* amorphous Si63Ba20Sr9Cu8 oxide: ML-r²SCAN (remark: a learned potential made the glass) static dielectric constant 7.9
* MgHfZr4 (P21/m): ML-r²SCAN incompressibility 83 GPa
* HfVAl (Amm2): ML-r²SCAN Drude plasma frequency 1.48 eV
* Na3Li2Cu3Ti4O12 (Cmcm), (010) face, from the bulk band edges: ML-r²SCAN VBM depth below vacuum 3.20 eV
* NaReSiO6 (P21), (001) surface: ML-r²SCAN surface energy per unit area 0.25 J m⁻²
* LiAuGa (P6_3/mmc), (10-10) face: an ML model of the study of adsorption in HSE06 (starting from r2SCAN+rVV10's structures) CO adsorption energy (HSE06) -0.37 eV
* CaMn4Ga8 (I4/mmm), neutral calcium-site vacancy (V_Ca), calcium chemical potential at its upper limit: ML-r²SCAN defect formation energy 2.44 eV
* Pbcn W2C(010) on a C2/c LuNbO4(110) substrate: ML-r2SCAN+rVV10 (remark: this method failed a lab check) work of separation 2.05 J m⁻²
* Au2Bi on top of 4H-SiC(0001): ML-r2SCAN with HSE06 band edges (remark: this method failed a lab check) φ_Bn 1.56 eV
* amorphous silicon-arsenic-antimony-sulfur (19 at.% Si, 18 at.% As, 9 at.% Sb and 54 at.% S): ML-r2SCAN+D3 (remark: a learned potential made the glass) predicted E_g excluding tail states 2.19 eV
* Tl(0001)/ZrO2-terminated BaZrO3(001) stack: ML-r2SCAN+rVV10 with HSE06 band edges φ_Bn 1.48 eV
* Lu3Tb (I4/mmm), (001) face: ML-r²SCAN work function Φ 3.13 eV